Output of a DFT surrogate for possibly hypothetical materials (not calculations).

We ran ML-r2SCAN on a neutral O vacancy in CdSc4Si(VO4)6 [C2] (O-rich) and found that its formation energy E_f is 3.95 eV.
We ran ML-r2SCAN on a neutral vacant Se site in Ge2Lu2Se5 [P-3m1, trigonal] (μ_Se at the Se-rich limit) and found that its formation energy E_f is 2.89 eV.
We ran ML-r2SCAN on a neutral vacant In site in Ir6In5B2 (iridium indium boride) [P-62m, hexagonal] (μ_In at the In-rich limit) and found that its formation energy E_f is 1.81 eV.
When a neutral vacant N site in Ge5N8Sr2 [Cc, monoclinic] (μ_N at the N-rich limit) is calculated with ML-r2SCANh, the formation energy E_f is 2.03 eV.
We ran ML-r2SCAN on a neutral vacant Rh site in V-Rh compound VRh [Cmmm, orthorhombic] (μ_Rh at the Rh-rich limit) and found that its formation energy E_f is 3.21 eV.
We ran ML-r2SCAN+rVV10 on a neutral Ag vacancy in LiAg3Se2 [P-3m1] (Ag-rich) and found that its formation energy E_f is 0.26 eV.
We ran ML-r2SCAN+rVV10 on a neutral vacant O site in Ge2OSe [Pmc21, orthorhombic] (μ_O at the O-rich limit) and found that its formation energy E_f is 3.51 eV.
We ran ML-r2SCAN+rVV10 on a neutral vacant P site in Ra3Sr4Ca2P6 (radium strontium calcium phosphide) [P1, triclinic] (μ_P at the P-rich limit) and found that its formation energy E_f is 3.59 eV.
We ran ML-HSE06 on a neutral O vacancy in HfSnO4 [Cmmm] (O-rich) and found that its formation energy E_f is 4.80 eV.
When a neutral vacant Se site in barium zirconium selenide [Pnma, orthorhombic] (μ_Se at the Se-rich limit) is calculated with ML-r2SCAN, the formation energy E_f is 2.87 eV.
We ran ML-r2SCAN on a neutral vacant Mn site in manganese silicide [P213, cubic] (μ_Mn at the Mn-rich limit) and found that its formation energy E_f is 1.83 eV.
We ran ML-r2SCAN on a neutral vacant Ta site in Zr7Ta8ReC16 (zirconium tantalum rhenium carbide) [P-1, triclinic] (μ_Ta at the Ta-rich limit) and found that its formation energy E_f is 4.50 eV.
When a neutral vacant Au site in Y2Au2F (yttrium gold fluoride) [P42/mnm, tetragonal] (μ_Au at the Au-rich limit) is calculated with ML-r2SCAN, the formation energy E_f is 1.60 eV.
When a neutral vacant S site in gallium monosulfide [P63/mmc, hexagonal] (μ_S at the S-rich limit) is calculated with ML-r2SCAN+rVV10, the formation energy E_f is 3.31 eV.
We ran ML-r2SCAN on a neutral vacant In site in Ni-In compound NiIn3 [Pm-3m, cubic] (μ_In at the In-rich limit) and found that its formation energy E_f is -0.04 eV.
We ran ML-r2SCAN on a neutral vacant S site in Mo2BiS2 (molybdenum bismuth sulfide) [P21/m, monoclinic] (μ_S at the S-rich limit) and found that its formation energy E_f is 3.20 eV.
When a neutral vacant Ca site in CaZrSi (calcium zirconium silicide) [I4/mmm, tetragonal] (μ_Ca at the Ca-rich limit) is calculated with ML-r2SCAN, the formation energy E_f is 2.29 eV.
We ran ML-r2SCAN on a neutral vacant N site in Cd7Ca5W4N16 (cadmium calcium tungsten nitride) [P21, monoclinic] (μ_N at the N-rich limit) and found that its formation energy E_f is 1.82 eV.
We ran ML-r2SCAN on a neutral vacant Cu site in Sc-Cu-Zn compound Sc3Cu3Zn8 [Immm, orthorhombic] (μ_Cu at the Cu-rich limit) and found that its formation energy E_f is 1.04 eV.
We ran ML-r2SCAN on a neutral Pd vacancy in CaSc3CuPd3 [P3m1] (Pd-rich) and found that its formation energy E_f is 1.90 eV.
We ran ML-r2SCAN on a neutral vacant Zn site in Y-Pt-Zn compound YPt2Zn3 [P6/mmm, hexagonal] (μ_Zn at the Zn-rich limit) and found that its formation energy E_f is 1.32 eV.
When a neutral C vacancy in MnBiC4 [P2/c] (C-rich) is calculated with ML-r2SCAN, the formation energy E_f is 1.38 eV.
When a neutral O vacancy in SrHfO3 [I4/mcm] (O-rich) is calculated with ML-r2SCAN, the formation energy E_f is 7.15 eV.
We ran ML-r2SCAN on a neutral vacant Sc site in Sc-Co-Sn compound Sc12Co6Sn [Im-3, cubic] (μ_Sc at the Sc-rich limit) and found that its formation energy E_f is 2.04 eV.
When a neutral vacant Ag site in fischesserite (Ag3AuSe2) (μ_Ag at the Ag-rich limit) is calculated with ML-r2SCAN+rVV10, the formation energy E_f is 0.45 eV.
When a neutral vacant Hg site in Cs2Hg3Te4 (cesium mercury telluride) [Ibam, orthorhombic] (μ_Hg at the Hg-rich limit) is calculated with ML-r2SCAN+rVV10, the formation energy E_f is 1.36 eV.
We ran ML-r2SCAN+rVV10 on a neutral Cl vacancy in GaRhCl6 [C2] (Cl-rich) and found that its formation energy E_f is 2.46 eV.
When a neutral vacant C site in ordered Hf0.5Ti0.5C [R-3m, rhombohedral] (μ_C at the C-rich limit) is calculated with ML-r2SCAN, the formation energy E_f is 0.92 eV.
When a neutral vacant Pd site in Y-Sc-Pd-Pt compound YScPdPt [Amm2, orthorhombic] (μ_Pd at the Pd-rich limit) is calculated with ML-r2SCAN, the formation energy E_f is 2.00 eV.
When a neutral vacant Ag site in Pd-Ag compound PdAg3 [Pm-3m, cubic] (μ_Ag at the Ag-rich limit) is calculated with ML-r2SCAN, the formation energy E_f is 1.03 eV.
When a neutral vacant Mg site in Cs-Mg-Bi compound CsMgBi [P63/mmc, hexagonal] (μ_Mg at the Mg-rich limit) is calculated with ML-r2SCAN, the formation energy E_f is 1.84 eV.
When a neutral vacant Mn site in Mn-Au-Al compound Mn7Au8Al5 [P4/mmm, tetragonal] (μ_Mn at the Mn-rich limit) is calculated with ML-r2SCAN, the formation energy E_f is 0.60 eV.